Rough figures, taken from calculations and perturbed at random

1. beta-gallium oxide, germanium-oxygen pair (Ge_Ga–O_i): approximate HSE06 hybrid DFT complex binding energy (positive means attraction) for Fermi energy at the conduction band edge 1.16 eV
2. m-hafnium oxide, silicon-tantalum pair (SiHf–TaHf): approximate HSE06 hybrid DFT complex binding energy (positive means attraction) for (Si_Hf–Ta_Hf) (q = +2) formed from Si_Hf (q = +1) + Ta_Hf (q = +1) 0.02 eV
3. 2H-molybdenum disulfide, vacancy-hydrogen pair (Vac_Mo–H_i): approximate HSE06 hybrid DFT (remark: v_Mo–H_i(-3) may not be converged) (2-/3-) charge transition level above the VBM 1.64 eV
4. alpha-germanium, sulfur-silicon pair (SGe–SiGe): approximate HSE06 hybrid DFT complex binding energy (positive means attraction) for (S_Ge–Si_Ge) (q = 0) formed from S_Ge (q = 0) + Si_Ge (q = 0) 0.1 eV
5. wurtzite gallium nitride, boron-nitrogen pair (B_Ga–N_i): approximate HSE06 hybrid DFT complex binding energy (positive means attraction) for (B_Ga–N_i) (q = +3) formed from B_Ga (q = +1) + N_i (q = +2) 1.98 eV
6. w-aluminum nitride, carbon-magnesium pair (CN–MgAl): approximate HSE06 hybrid DFT complex binding energy (positive means attraction) for (C_N–Mg_Al) (q = -1) formed from C_N (q = 0) + Mg_Al (q = -1) 0.62 eV
7. HfZrO4 (HZO) [Pc], scandium-yttrium pair (ScHf–YZr), ordered mixed crystal: approximate HSE06 hybrid DFT complex binding energy (positive means attraction) for (Sc_Hf–Y_Zr) (q = 0) formed from Sc_Hf (q = 0) + Y_Zr (q = 0) 0.61 eV
8. 4H-SiC [P63mc], Mg on Si's site next to Mg on Si's site: approximate HSE06 hybrid DFT (remark: Mg_Si–Mg_Si can rearrange into a lower defect) (0/-) charge transition level below the CBM 3.03 eV
9. zinc-blende gallium arsenide [F-43m], boron-selenium pair (BGa–SeAs): approximate HSE06 hybrid DFT complex binding energy (positive means attraction) for neutral defects 0.27 eV
10. diamond cubic silicon, platinum-hydrogen pair (Pt_Si–H_i): approximate HSE06 hybrid DFT complex binding energy (positive means attraction) for (Pt_Si–H_i) (q = +1) formed from Pt_Si (q = 0) + H_i (q = +1) 1.27 eV
11. rutile tin dioxide, zinc on the tin site (ZnSn): approximate HSE06 hybrid DFT (0/-) charge transition level above the VBM 1.26 eV
12. monoclinic ZrO2 [P21/c], Cl on O's site next to F on O's site: approximate HSE06 hybrid DFT complex binding energy (positive means attraction) for (Cl_O–F_O) (q = 0) formed from Cl_O (q = 0) + F_O (q = 0) 0.55 eV
13. tetragonal strontium titanate, oxygen divacancy (VO–VO): approximate HSE06 hybrid DFT (remark: sensitive to the host's soft mode; the perfect host can distort, which the reference lacks; v_O–v_O(+4) may not be converged) complex binding energy (positive means attraction) for Fermi level at the host's own trapped hole's level -0.05 eV
14. zinc-blende ZnTe [F-43m], arsenic hopping between interstitial positions, +1 charge state: approximate HSE06 hybrid DFT barrier to long-range migration in three dimensions 0.98 eV
15. alpha-alumina [R-3c], lanthanum-oxygen pair (La_Al–O_i): approximate HSE06 hybrid DFT (+/0) charge transition level above the VBM 1.09 eV
16. diamond (carbon), nitrogen-tin pair (NC–SnC): approximate HSE06 hybrid DFT (+/0) charge transition level above the VBM 3.39 eV
17. A-lanthanum oxide, nitrogen-strontium pair (NO–SrLa): approximate HSE06 hybrid DFT (remark: the host may rearrange around N_O–Sr_La(+1); the host may rearrange around N_O(+2)) complex binding energy (positive means attraction) for (N_O–Sr_La) (q = +1) formed from N_O (q = +2) + Sr_La (q = -1) 0.24 eV
18. low quartz (silica), nitrogen-nitrogen pair (NO–NO): approximate HSE06 hybrid DFT (-/2-) charge transition level above the VBM 4.85 eV
19. cubic Y2O3 [Ia-3], N on O's site next to a vacancy of O: approximate HSE06 hybrid DFT (remark: N_O–v_O(+5) may not be converged) complex binding energy (positive means attraction) for (N_O–Vac_O) (q = +5) formed from N_O (q = +3) + Vac_O (q = +2) -1.53 eV
20. wurtzite zinc oxide, sodium-lithium pair (Na_Zn–Li_i): approximate HSE06 hybrid DFT (remark: a level of Na_Zn may be missing) complex binding energy (positive means attraction) for neutral defects 3.69 eV
21. Si2N2O [Cmc21], Co migration by the interstitial mechanism, orthorhombic, charge +1, unpaired electrons: 2: approximate HSE06 hybrid DFT E_m along [0 0 1] 0.06 eV
22. Si3N4 [P63/m], B migration by the interstitial mechanism, β-phase, charge +1: approximate r2SCAN meta-GGA E_m along [0 0 1] 0.83 eV
23. α-quartz GeO2 [P3121], N on O's site next to P on Ge's site: approximate HSE06 hybrid DFT complex binding energy (positive means attraction) for (N_O–P_Ge) (q = +1) formed from N_O (q = 0) + P_Ge (q = +1) -0.24 eV
24. h-BN [P63/mmc], N on B's site next to O on N's site: approximate HSE06 hybrid DFT (remark: some electrons of N_B–O_N(-2) may be the host's own) (-/2-) charge transition level above the VBM 5.07 eV